ML-r2SCAN meta-GGA predicts that a (21-31)-oriented rhombohedral In2WN2 surface (R-3m) has an E_surf of 0.53 J/m^2.
ML-r2SCAN meta-GGA predicts that trigonal La4OsCI2 (P-3m1) has a predicted band gap Eg of 0.00 eV.
ML-r2SCAN meta-GGA gives a (01-18)-oriented rhombohedral Li2ScIO6 surface (R3) an E_vac − E_VBM of 6.63 eV.
ML-r2SCAN meta-GGA gives a (10-11)-oriented hexagonal InMoO4 surface (P-6m2) an E_surf of 0.59 J/m^2.
ML-r2SCAN+rVV10 predicts that I-42d ZnSiAs2(110) on Fm-3m Cu(110), fit 2 (remark: this method failed a lab check) has an ideal work of separation of 2.00 J/m^2.
an ML model of a dielectric-dependent hybrid+SOC predicts that a β-In0.25Ga1.75O3/β-In0.5Ga1.5O3 heterostructure, coherently strained to (010)-oriented β-Al0.5In0.25Ga1.25O3 (remark: this method failed a lab check) has a CBO (β-In0.5Ga1.5O3 − β-In0.25Ga1.75O3) of -0.25 eV.
ML-r2SCAN+U predicts that rhombohedral Na3Co3MnO8 (R-3m) has a predicted band gap Eg of 2.15 eV.
ML-r2SCAN+rVV10 predicts that Zn(0001) bonded to rock salt-type CaO(110) (remark: this method failed a lab check) has an ideal work of separation of 1.39 J/m^2.
ML-DFT (PBEsol) gives orthorhombic Hf2Co3 (Cmce) a B0 of 192 GPa.
ML-r2SCAN+rVV10 with HSE06 band edges gives a delafossite PtCoO2(01-12) contact on orthorhombic AlGaN2(100) [wurtzite (11-20)] (remark: this method failed a lab check) a Schottky barrier to the conduction band of 2.17 eV.
ML-r2SCAN meta-GGA predicts that the a-HfSiO4–crystalline Nb3TaC4 interface (remark: a learned potential made the glass) has an unrelaxed work of adhesion of 1.09 J/m^2.
ML-r2SCAN+rVV10 gives a (0 1 1)-oriented orthorhombic CuMnAlTe3 surface (C2221) an E_vac − E_VBM of 5.28 eV.
ML-r2SCAN with HSE06 band edges predicts that YB2 on top of c-BN(001) (remark: this method failed a lab check) has a Schottky barrier to the conduction band of 3.05 eV.
ML-r2SCAN+rVV10 predicts that tetragonal Tb5HgSe4 (I4/m) has a plasma frequency ωp of 2.91 eV.
ML-r2SCAN meta-GGA predicts that tetragonal Be2HfO4 (P42/mbc) has an isotope-pure κph at T = 300 K, averaged over directions (BTE, r2SCAN) of 13.7 W m⁻¹ K⁻¹.
ML-r2SCAN meta-GGA gives a-Fe0.65Zr0.14B0.21 (remark: a learned potential made the glass) a formation energy E_f of -0.03 eV/atom.